Rough figures, taken from calculations and perturbed at random

| crystal | system | theory | Eb for neutral defects (energy cost of separating the pair) [eV] |
|---|---|---|---|
| ZB gallium arsenide | Li(i)-Cu(Ga) pair | approximate HSE06 | 2.12 |